Neural-network predictions for known or invented materials.

Calculations on InGaBeO4 (space group I-4, No. 82) with ML-r²SCAN+rVV10 shifted to the HSE06 gap yield a direct absorption onset at α = 1 μm⁻¹ of 3.9 eV.
With ML-r²SCAN shifted to the HSE06 gap, we obtain for Te12As2P4O39 (space group P-3m1, No. 164) a direct absorption onset at α = 1 μm⁻¹ of 4.1 eV.
With ML-r²SCAN+U shifted to the HSE06 gap, we obtain for CaV2La2O8 (space group C2/c, No. 15) a direct absorption onset at α = 1 μm⁻¹ of 2.5 eV.
Calculations on CdKGeP2 (space group P-1, No. 2) with ML-r²SCAN+rVV10 shifted to the HSE06 gap yield a direct absorption onset at α = 1 μm⁻¹ of 2.0 eV.
Calculations on AgAl2LiH8 (space group Cmmm, No. 65) with ML-r²SCAN shifted to the HSE06 gap yield a direct absorption onset at α = 1 μm⁻¹ of 4.4 eV.
With ML-r²SCAN+rVV10 shifted to the HSE06 gap, we obtain for RbRe(NH3)6(ClO4)2Cl2 (space group R-3) a direct absorption onset at α = 1 μm⁻¹ of 3.6 eV.
Calculations on CdTl3Cl5 (space group C2/m, No. 12) with ML-r²SCAN shifted to the HSE06 gap + SOC yield a direct absorption onset at α = 1 μm⁻¹ of 3.7 eV.
Calculations on LiKGeF6 (space group P312, No. 149) with ML-r²SCAN shifted to the HSE06 gap yield a direct absorption onset at α = 1 μm⁻¹ of 9.2 eV.
Calculations on SrAlO5As (space group C2/c, No. 15) with ML-r²SCAN shifted to the HSE06 gap yield a direct absorption onset at α = 1 μm⁻¹ of 5.1 eV.
Calculations on AgClF (space group C2/c, No. 15) with ML-r²SCAN shifted to the HSE06 gap yield a direct absorption onset at α = 1 μm⁻¹ of 1.4 eV.
Calculations on LuLaTe3 (space group P21/m, No. 11) with ML-r²SCAN shifted to the HSE06 gap + SOC yield a direct absorption onset at α = 1 μm⁻¹ of 1.2 eV.
Calculations on HfCe7Te2S14 (space group Fmm2, No. 42) with ML-r²SCAN+rVV10 shifted to the HSE06 gap yield a direct absorption onset at α = 1 μm⁻¹ of 1.1 eV.
With ML-r²SCAN shifted to the HSE06 gap, we obtain for MoAl2Mn3O9 (space group P-3m1, No. 164) a direct absorption onset at α = 1 μm⁻¹ of 2.0 eV.
With ML-r²SCAN+rVV10 shifted to the HSE06 gap, we obtain for PaAuKPo3 (space group Cmcm, No. 63) a direct absorption onset at α = 1 μm⁻¹ of 1.7 eV.
Calculations on C6H5FIN (space group P212121, No. 19) with ML-r²SCAN+rVV10 shifted to the HSE06 gap yield a direct absorption onset at α = 1 μm⁻¹ of 4.6 eV.
With ML-r²SCAN shifted to the HSE06 gap, we obtain for Al2Sr2BaO6 (space group P-4m2, No. 115) a direct absorption onset at α = 1 μm⁻¹ of 4.9 eV.
Calculations on AlCsAs (space group C2/m, No. 12) with ML-r²SCAN+rVV10 shifted to the HSE06 gap yield a direct absorption onset at α = 1 μm⁻¹ of 1.3 eV.
Calculations on Ag15Ba6P3Se4O17 (space group R3m, No. 160) with ML-r²SCAN shifted to the HSE06 gap yield a direct absorption onset at α = 1 μm⁻¹ of 2.3 eV.
With ML-r²SCAN+U shifted to the HSE06 gap, we obtain for MnCoP2O7 (space group P1, No. 1) a direct absorption onset at α = 1 μm⁻¹ of 4.9 eV.
Calculations on UTeO6 (space group Fm-3m, No. 225) with ML-r²SCAN shifted to the HSE06 gap yield a direct absorption onset at α = 1 μm⁻¹ of 4.1 eV.
Calculations on ordered Li2Hg0.5Cd0.5SnS4 (space group Pm, No. 6) with ML-r²SCAN+rVV10 shifted to the HSE06 gap yield a direct absorption onset at α = 1 μm⁻¹ of 2.7 eV.
Calculations on NpFr3F7 (space group Cm, No. 8) with ML-r²SCAN shifted to the HSE06 gap yield a direct absorption onset at α = 1 μm⁻¹ of 6.9 eV.
With ML-r²SCAN shifted to the HSE06 gap, we obtain for RuRb4O5 (space group I4, No. 79) a direct absorption onset at α = 1 μm⁻¹ of 2.3 eV.
With ML-r²SCAN shifted to the HSE06 gap, we obtain for AlMgSbSe (space group Pca21, No. 29) a direct absorption onset at α = 1 μm⁻¹ of 2.7 eV.
Calculations on BiKTe2 (space group Fd-3m, No. 227) with ML-r²SCAN shifted to the HSE06 gap yield a direct absorption onset at α = 1 μm⁻¹ of 2.1 eV.
Calculations on Sr5Ge2N6 (space group C2/c, No. 15) with ML-r²SCAN shifted to the HSE06 gap yield a direct absorption onset at α = 1 μm⁻¹ of 2.9 eV.
With ML-r²SCAN shifted to the HSE06 gap, we obtain for RhCa3O6 (space group R-3, No. 148) a direct absorption onset at α = 1 μm⁻¹ of 1.7 eV.
Calculations on GdK3F6 (space group C2/m, No. 12) with ML-r²SCAN shifted to the HSE06 gap yield a direct absorption onset at α = 1 μm⁻¹ of 8.8 eV.
Calculations on K2TeBr6 (space group Fm-3m) with ML-r²SCAN+rVV10 shifted to the HSE06 gap yield a direct absorption onset at α = 1 μm⁻¹ of 2.9 eV.
Calculations on Cu5Cr2O18P4 (space group C2, No. 5) with ML-r²SCAN+U shifted to the HSE06 gap yield a direct absorption onset at α = 1 μm⁻¹ of 2.9 eV.
With ML-r²SCAN shifted to the HSE06 gap, we obtain for Zr2LaK3O7 (space group P63/mmc, No. 194) a direct absorption onset at α = 1 μm⁻¹ of 5.3 eV.
Calculations on BiRe2Tl3HfLa2O14 (space group P1, No. 1) with ML-r²SCAN shifted to the HSE06 gap yield a direct absorption onset at α = 1 μm⁻¹ of 1.4 eV.